GaAs1−xSbx (x = 0.0625)/CdxMg1−xS (x = 0.3125) heterojunction, (001) orientation, at the in-plane lattice constant of GaAs; ML-HSE06 with spin–orbit coupling (remark: this method failed a lab check); barrier height for holes going from the first layer to the second layer 2.22 eV
Ge/GaAs1−xPx (x = 0.25) heterojunction, (110) orientation, at the in-plane lattice constant of GaAs; ML-HSE06 with spin–orbit coupling (remark: this method failed a lab check); barrier height for holes going from the first layer to the second layer 0.66 eV
CdSe1−xTex (x = 0.0625)/CdS heterojunction, (001) orientation, at the in-plane lattice constant of GaAs; ML-HSE06 with spin–orbit coupling (remark: this method failed a lab check); barrier height for holes going from the first layer to the second layer 0.88 eV
In0.125Al0.375Ga0.5As0.1875Sb0.8125/InxGa1−xN (x = 0.1875) heterojunction, (001) orientation, at the in-plane lattice constant of AlAs0.125Sb0.875; ML-HSE06 with spin–orbit coupling (remark: this method failed a lab check); barrier height for holes going from the first layer to the second layer 0.73 eV
AlAs1−xPx (x = 0.125)/AlxGa1−xAs (x = 0.75) heterojunction, (110) orientation, at the in-plane lattice constant of GaAs; ML-HSE06 with spin–orbit coupling (remark: this method failed a lab check); barrier height for holes going from the first layer to the second layer -0.20 eV
AlxGa1−xAs (x = 0.6875)/InxGa1−xSb (x = 0.125) heterojunction, (001) orientation, at the in-plane lattice constant of InP; ML-HSE06 with spin–orbit coupling (remark: this method failed a lab check); barrier height for holes going from the first layer to the second layer -1.13 eV
In0.6875Al0.3125As0.1875P0.8125/In0.75Al0.25As on In0.625Al0.375As(001); ML-HSE06 with spin–orbit coupling (remark: this method failed a lab check); barrier height for holes going from the first layer to the second layer -0.29 eV
InxAl1−xN (x = 0.25)/AlxGa1−xN (x = 0.875) heterojunction, (0001) orientation, at the in-plane lattice constant of ZnO; ML-HSE06 with spin–orbit coupling (remark: this method failed a lab check); barrier height for holes going from the first layer to the second layer 0.14 eV
AlxGa1−xSb (x = 0.5625)/In0.5625Ga0.4375As0.1875Sb0.8125 heterojunction, (001) orientation, at the in-plane lattice constant of GaSb; ML-HSE06 with spin–orbit coupling (remark: this method failed a lab check); barrier height for holes going from the first layer to the second layer -0.28 eV
Ge/AlxGa1−xAs (x = 0.9375) heterojunction, (001) orientation, at the in-plane lattice constant of GaAs; ML-HSE06 with spin–orbit coupling (remark: this method failed a lab check); barrier height for holes going from the first layer to the second layer 1.19 eV
In0.125Ga0.875As0.3125P0.6875/InxAl1−xAs (x = 0.0625) heterojunction, (110) orientation, at the in-plane lattice constant of GaAs0.19P0.81; ML-HSE06 with spin–orbit coupling (remark: this method failed a lab check); barrier height for holes going from the first layer to the second layer 0.10 eV
AlxGa1−xAs (x = 0.6875)/AlP heterojunction, (001) orientation, at the in-plane lattice constant of GaAs; ML-HSE06 with spin–orbit coupling (remark: this method failed a lab check); barrier height for holes going from the first layer to the second layer 0.54 eV
CdSe/ZnxCd1−xSe (x = 0.3125) heterojunction, (001) orientation, at the in-plane lattice constant of CdTe; ML-HSE06 with spin–orbit coupling (remark: this method failed a lab check); barrier height for holes going from the first layer to the second layer -0.10 eV
InxGa1−xAs (x = 0.75)/AlAs1−xSbx (x = 0.625) heterojunction, (001) orientation, at the in-plane lattice constant of InP; ML-HSE06 with spin–orbit coupling (remark: this method failed a lab check); barrier height for holes going from the first layer to the second layer -0.06 eV
InxGa1−xN (x = 0.125)/AlxGa1−xN (x = 0.625) heterojunction, (0001) orientation, at the in-plane lattice constant of GaN; ML-HSE06 with spin–orbit coupling (remark: this method failed a lab check); barrier height for holes going from the first layer to the second layer 0.54 eV
Ge/In0.625Al0.3125Ga0.0625As0.1875P0.8125 heterojunction, (001) orientation, at the in-plane lattice constant of GaSb; ML-HSE06 with spin–orbit coupling (remark: this method failed a lab check); barrier height for holes going from the first layer to the second layer 0.95 eV